Machine-learning estimates, not calculations

| compound | method | remark | work of separation [J/m²] |
|---|---|---|---|
| trigonal AgScSe2(10-12)/rhombohedral calcium uranate (01-12) stack | ML-r²SCAN+rVV10 | - | 0.8 |
| cubic rubidium fluoride (100)/orthorhombic potassium triselenide (010) stack | ML-r²SCAN+rVV10 | - | 0.34 |
| Im-3m Mo(100) on P63/mmc Os(10-10) | ML-r²SCAN+rVV10 | - | 5.83 |
| cerium(001) deposited on Si-terminated pentamolybdenum trisilicide (110) (W5Si3 structure) | ML-r²SCAN+rVV10 | this method has passed no lab check, and failed one on pairs that react | 2.97 |
| tetragonal Ta2Ni(101)/tetragonal barium titanate (210) stack | ML-r²SCAN+rVV10 | this method failed a lab check: work of separation | 2.76 |
| gallium(010) deposited on B-terminated titanium diboride (0001) (aluminium diboride structure) | ML-r²SCAN+rVV10 | this method has passed no lab check, and failed one on pairs that react | 3.02 |
| scandium(0001) deposited on molybdenum monoboride (112) (α-MoB structure) | ML-r²SCAN+rVV10 | this method has passed no lab check, and failed one on pairs that react | 4 |
| P63/mmc CuS(0001) on P3121 Se(10-10) | ML-r²SCAN+rVV10 | this method failed a lab check: work of separation | 0.67 |
| magnesium(0001) deposited on silicon nitride (0001) (β-silicon nitride structure) | ML-r²SCAN+rVV10 | this method failed its lab check | 1.86 |
| cubic zinc telluride (110)/tetragonal Zr3GeO8(001) stack | ML-r²SCAN+rVV10 | - | 0.26 |
| cubic scandium antimonide (100)/titanium disilicide (010) (Fddd) stack | ML-r²SCAN+rVV10 | - | 1.46 |
| orthorhombic antimony selenide (101)/tetragonal AlInAs2(001) [zincblende (100)] stack | ML-r²SCAN+rVV10 | - | 0.45 |
| cubic boron nitride (100)/tetragonal neodymium oxychloride (001) stack | ML-r²SCAN+rVV10 | - | 0.42 |
| hexagonal ruthenium(0001)/monoclinic Nb6C5(021) stack | ML-r²SCAN+rVV10 | - | 4.13 |
| cubic lanthanum stannate (100)/orthorhombic AlGaN2(100) [wurtzite (11-20)] stack | ML-r²SCAN+rVV10 | - | 1.94 |
| hexagonal LaCu2(0001)/rhombohedral sodium azide (01-12) stack | ML-r²SCAN+rVV10 | this method failed a lab check: work of separation | 0.7 |
| tetragonal zinc antimonate (100)/cubic NdPdBi(100) stack | ML-r²SCAN+rVV10 | - | 2.18 |
| cubic HfRu(100)/orthorhombic lanthanum borate (101) stack | ML-r²SCAN+rVV10 | this method failed a lab check: work of separation | 1.37 |
| cubic LaRh2(100)/orthorhombic Ti9Se2(010) stack | ML-r²SCAN+rVV10 | - | 2.91 |
| beryllium(0001) deposited on gallium oxide (11−20) (corundum structure) | ML-r²SCAN+rVV10 | this method failed a lab check: a work of adhesion's change between two substrates | 2.26 |
| cubic silver oxide (110)/cubic copper tantalum sulfide (110) stack | ML-r²SCAN+rVV10 | - | 1.29 |
| cubic PdCu3(111)/tetragonal NaMgAs(001) stack | ML-r²SCAN+rVV10 | this method failed a lab check: work of separation | 0.96 |
| orthorhombic titanium monoboride (210)/orthorhombic Y3GaO6(110) stack | ML-r²SCAN+rVV10 | this method failed a lab check: work of separation | 1.44 |
| cubic copper(100)/tetragonal tantalum arsenide (101) stack | ML-r²SCAN+rVV10 | - | 2.84 |
| Pnma TiB(210) on P63cm GdInO3(10-10) | ML-r²SCAN+rVV10 | this method failed a lab check: work of separation | 2.38 |
| cubic YIr2(110)/hexagonal Ti2GaN(0001) stack | ML-r²SCAN+rVV10 | - | 5.13 |
| P63/mmc Tb(0001) on Im-3m Nb(100) | ML-r²SCAN+rVV10 | - | 3.12 |
| P63/mmc Pt2B(0001) on P-3m1 HfS2(0001) | ML-r²SCAN+rVV10 | this method failed a lab check: work of separation | 1.18 |
| Cmcm ZrSi2(010) on I4/mmm ZrH2(112) | ML-r²SCAN+rVV10 | - | 2.74 |
| hexagonal tantalum digermanide (10-10)/cubic V3Ge(110) stack | ML-r²SCAN+rVV10 | - | 5.01 |
| trigonal Zr5Te6(10-11)/cubic ScPt3(110) stack | ML-r²SCAN+rVV10 | - | 2.52 |
| rhombohedral RbLuO2(0001)/orthorhombic barium metasilicate (001) stack | ML-r²SCAN+rVV10 | - | 0.36 |